ML estimates for possibly hypothetical materials

HgMg5O6 (space group No. 12) by ML-r²SCAN → estimated band gap 2.10 eV
LaRh2GeBi(001) surface (space group No. 129) by ML-PBEsol → surface energy 1.04 J/m²
Al19Ga5Fe7 (space group No. 6) by ML-r²SCAN → shear modulus 72 GPa
C13H9IN2O2 (space group P-1) by ML-r2SCAN+rVV10 (remark: without LO-TO splitting) → top optical phonon 3159 cm⁻¹
amorphous SiO2/HfO2 gate stack with 75% B–25% Mg oxide dipole layer by ML-r²SCAN (remark: a learned potential made the glass; this method failed a lab check; the HfO2 is largely crystalline) → threshold shift -0.269 V
AlScAg2O4 (space group No. 156) by ML-HSE06 → electronic permittivity 4.76
GaRuNb (space group No. 189) by ML-r²SCAN → plasma frequency 2.77 eV
SrSi6N8 (space group No. 44), C dopant on a N site (C(N)) by ML-HSE06 (remark: further charges may be stable) → transition level above valence band (0/-1) 1.53 eV
amorphous As59Te33Se8 by ML-r2SCAN+rVV10 (remark: a learned potential made the glass) → Young's modulus 20.9 GPa
PrTlP2S7 (space group No. 227) by ML-r2SCAN+rVV10 → mean electron mass 1.66 electron masses
amorphous Pb57Ge36Zr7 oxide by ML-r²SCAN (remark: a learned potential made the glass) → static dielectric constant 16.8
melt-quenched amorphous Ge0.74Mg0.26O1.02N0.48 by ML-r²SCAN (remark: a learned potential made the glass) → estimated gap with tail states 2.69 eV
In0.125Al0.875As0.5625Sb0.4375/In0.25Ga0.75As0.0625P0.9375 on a (001) GaAs substrate by ML-HSE06 + spin-orbit coupling (remark: this method failed a lab check) → electron barrier from the first layer into the second 0.19 eV
Tl2H3Se6 (space group No. 12) by ML-r2SCAN+rVV10 → energy of formation -0.09 eV per atom
bilayer Td-VTe2 by ML-r2SCAN+rVV10 (remark: this method failed a lab check) → work of separation 0.362 J/m²
Co2Si4SbP7 (space group P2/m) by ML-r2SCAN, quasi-harmonic to first order → mean linear thermal expansion at 300 K by r2SCAN 6.2 10⁻⁶/K